Task: estimate the ML-DFT (r2SCAN) result for Sc₆Si₂Te₃Se (#12).
Answer: ρ·λ 24 ×10⁻¹⁶ Ω m²

Task: estimate the ML-r2SCAN+U result for NiZnP₂O₇ (#163).
Answer: E 165 GPa